# Machine-learning estimates for materials that may not exist (not calculations)

ML-r²SCAN+rVV10 run on Rb2Li4Hg3C12N12 in I4/mmm finished: predicted band gap = 4.0 eV
ML-r²SCAN+rVV10 with HSE06 band edges run on F-43m ZnSe(110) on I-4 BAsO4(100), fit 2 finished: valence offset (film less substrate) = 5.3 eV
an ML model of a learned potential run on amorphous Sb35Si13Ge10Se42 finished: density = 4.6 g/cm³
ML-r²SCAN+rVV10 run on tetragonal PrAl17Ga18As36 in P-4m2 (remark: 4f levels left out) finished: predicted band gap = 1.3 eV
ML-DFT (r2SCAN) run on amorphous In23.6Al13.2Ga3.2O60 (remark: a learned potential made the glass) finished: static dielectric constant = 13
ML-r²SCAN+rVV10 run on cubic ZnTe(110)/trigonal SiTe2(01-11) interface (remark: this method failed a lab check) finished: work of separation = 0.3 J/m²
ML-r²SCAN+rVV10 with HSE06 band edges run on Pnma Ca2SiO4(010) on Pm-3m SrTiO3(100) finished: valence offset (film less substrate) = -0.5 eV
ML-r²SCAN+rVV10 run on amorphous Sn85Si8In7 oxide (remark: a learned potential made the glass) finished: Young's modulus = 121 GPa
ML-r²SCAN+rVV10 run on amorphous Ti25.9Ge5.2Sr3.4O65.5 (remark: a learned potential made the glass) finished: Young's modulus = 102 GPa
ML-r²SCAN+U run on orthorhombic trimagnesium diborate (Mg3(BO3)2) in Pnnm, (010) surface plane, from the bulk band edges finished: ionization potential = 6.9 eV
ML-DFT (r2SCAN) run on Ca3Mg3Si12SeO33 in Cmm2 finished: formation energy = -2.9 eV per atom
ML-r²SCAN+U and HSE06 run on triclinic Co8As7Pd4PtO32 in P-1 finished: static dielectric constant = 9
ML-DFT (r2SCAN) run on TiZn3 on CdTe(110) finished: interface energy = 0.7 J/m²
ML-RPBE run on orthorhombic Sc5AgCO7 in Immm, (013) surface plane finished: adsorption energy of Cl by RPBE = -1.2 eV
ML-DFT (PBEsol) run on trigonal Mn3GaCo7Ni12 in P-3 finished: resistivity at 300 K = 5 μΩ cm
ML-DFT (r2SCAN) run on orthorhombic Zn2PtO3 in Immm finished: shear modulus = 49 GPa
ML-r²SCAN+rVV10 run on cubic MgAl2O4(100)/orthorhombic Ru2Si(100) interface (remark: this method failed a lab check) finished: work of separation = 2.5 J/m²
ML-r²SCAN and r²SCAN+rVV10 run on monoclinic La2Ga2BiSe6 in P21 finished: electronic permittivity = 9
ML-r²SCAN+rVV10 run on triclinic Tl4Pa2S11 in P-1, (110) surface plane, from the bulk band edges finished: ionization potential = 5.3 eV
ML-r²SCAN+rVV10 with HSE06 band edges run on monolayer MoSi2N4 on Cd(10-10) (remark: this method failed a lab check) finished: electron barrier = 0.3 eV
ML-DFT (r2SCAN) run on amorphous Al24.9Sr12Si4.6O58.5 (remark: a learned potential made the glass) finished: formation energy = -3.2 eV/atom
ML-r²SCAN+rVV10 with HSE06 band edges run on AgMg(110) on a CaMoO4(112) substrate finished: electron barrier = 0.5 eV
ML-HSE06+SOC run on In0.5625Ga0.4375As0.3125P0.6875/AlAs heterojunction grown on GaAs(110) (remark: this method failed a lab check) finished: hole barrier from the first layer into the second = 0.4 eV
ML-DFT (r2SCAN) run on amorphous As58Mg42 oxide (remark: a learned potential made the glass) finished: static dielectric constant = 9